Surrogate-model predictions for real and hypothetical materials (not first-principles results).

ML-DFT (r2SCAN) gives FeSbSe (space group P2₁) an effective mass (holes) of 3 m0. ML-DFT (r2SCAN) gives TiAlLaSrO₆ (space group F4̄3m) an effective mass (holes) of 1.7 m0. ML-DFT (r2SCAN) gives paraelastic NdP₅O₁₄ an effective mass (holes) of 14 m0. ML-r2SCAN+rVV10 gives Sr2CeNpS6 (space group P-3) an effective mass (holes) of 10 m0. ML-r2SCAN+rVV10 gives MgHfSe3 (space group Fddd) an effective mass (holes) of 0.6 m0. ML-DFT (r2SCAN) gives Ba3La3Co2Te3H18Ir (space group P2/m) an effective mass (holes) of 2.6 m0. ML-r2SCAN+U predicts that RbZnFeP₂O₈ (space group P2₁/c) has an effective mass (holes) of 13 m0. ML-r2SCAN+U gives Sb₅MnFe₄O₁₅ (space group P1) an effective mass (holes) of 21 m0. ML-DFT (r2SCAN) gives NaGe3BO8 (space group C2) an effective mass (holes) of 7 m0. ML-r2SCAN+rVV10 predicts that EuLa₂Ge₂S₈ (space group Cc) has an effective mass (holes) of 44 m0. ML-DFT (r2SCAN) predicts that Al3VO6 (space group Pna21) has an effective mass (holes) of 16 m0. ML-r2SCAN+rVV10 gives CrRb₂Se₃ (space group C2/m) an effective mass (holes) of 4 m0. ML-DFT (r2SCAN) predicts that PdP₃O₉ (space group P1̄) has an effective mass (holes) of 11 m0. ML-r2SCAN+rVV10 gives BeCs₄As₂ (space group R3̄m) an effective mass (holes) of 2.0 m0. ML-DFT (r2SCAN) gives LiIO3 (space group R-3c) an effective mass (holes) of 2.4 m0. ML-DFT (r2SCAN) gives ScNaP₂S₆ (space group Fdd2) an effective mass (holes) of 4 m0. ML-DFT (r2SCAN) predicts that Sb₂As₂OSe₂S₃ (space group P2₁) has an effective mass (holes) of 1.5 m0. ML-DFT (r2SCAN) predicts that AlScCTe (space group Pna2₁) has an effective mass (holes) of 0.6 m0. ML-r2SCAN+U gives Al₃MnIn₄O₁₂ (space group P1̄) an effective mass (holes) of 8 m0. ML-r2SCAN+rVV10 gives SiGeSe6 (space group C2/c) an effective mass (holes) of 1.8 m0. ML-r2SCAN+rVV10 predicts that C₆H₄Br₂O (space group P2₁/c) has an effective mass (holes) of 5 m0. ML-DFT (r2SCAN) gives Mn₄Ti₃ZrO₁₆ (space group Cmmm) an effective mass (holes) of 2.0 m0. ML-DFT (r2SCAN) predicts that K3FeMo2O9 (space group Cmcm) has an effective mass (holes) of 11 m0. ML-DFT (r2SCAN) predicts that Cd₁₂Al₁₉PSe₃O₄₀ (space group P1) has an effective mass (holes) of 11 m0. ML-r2SCAN+rVV10 gives CaPbBr₄ (space group C2/m) an effective mass (holes) of 1.1 m0. ML-DFT (r2SCAN) gives Ti₆Th₃Si₂S₂₀ (space group Ibam) an effective mass (holes) of 9 m0. ML-DFT (r2SCAN) gives ZrCrCuS₄ (space group Cm) an effective mass (holes) of 0.9 m0. ML-r2SCAN+rVV10 predicts that HfCs₂As₂ (space group Ibam) has an effective mass (holes) of 0.5 m0. ML-r2SCAN+U predicts that Nb₃Fe₆As₃IrO₂₄ (space group Cmmm) has an effective mass (holes) of 7 m0. ML-DFT (r2SCAN) predicts that MoPuPaO₆ (space group P3̄1c) has an effective mass (holes) of 5 m0. ML-DFT (r2SCAN) gives CsBiSiO4 (space group P21/m) an effective mass (holes) of 5 m0. ML-r2SCAN+rVV10 predicts that C₁₆H₁₄N₂O₄Zn (space group P1̄) has an effective mass (holes) of 10 m0.